None of the values below was calculated or measured; each is a machine-learned estimate of what the named method would yield. Some random noise has been added.

Using surrogate hybrid DFT (HSE06), we find that the pair binding energy (isolated defects minus complex) for neutral defects for the Sc_i–Mn_i pair in rutile SnO2 is 0.0 eV.
If you need the incremental binding energy (separate cluster and interstitial minus the combined complex, all neutral) for an extra Cl atom between lattice sites held at the dopant-decorated vacancy In2V in diamond-cubic Ge, surrogate hybrid DFT (HSE06) gives 3.02 eV.
Next is a vacancy whose nearest neighbours include one Sn and one B in diamond cubic elemental silicon, where surrogate hybrid DFT (HSE06) puts the total binding energy (fully separated minus clustered, neutral charge states throughout) at about 1.9 eV.
Q: What is the surrogate DFT (r2SCAN) best-site segregation energy for interstitial Mn where vanadium digermanide meets silicon(111) (remark: an idealized interface)? A: -2.2 eV.
Here the binding energy of the complex (positive = bound) for neutral pair from neutral constituents for interstitial S next to interstitial Ta in zinc-blende GaSb (F-43m) is given by surrogate hybrid DFT (HSE06) as 0.62 eV.
Result for an Al–Ag defect pair (AlZn–AgGa) in InGaZnO<sub>4</sub> (P2/m, no. 10, ordered mixed crystal), surrogate hybrid DFT (HSE06) level, binding energy E<sub>b</sub> for neutral pair from neutral constituents (positive means attraction): 2.5 eV.
Applied to the molybdenum(110)/Sr-terminated strontium hafnate (010) stack with a sheet density of 1.1e15 Zr atoms per cm² between the layers (remark: not checked against measurements), surrogate DFT (r2SCAN) gives the impurity-modified work of separation as 0.9 J/m^2.
The entry for the CuZn(110)-on-gallium nitride (10-10) interface carrying 1.3e15 Cl atoms per square centimetre (remark: this method failed its lab check) records the surrogate r²SCAN+rVV10 work of separation as 1.3 J/m^2.
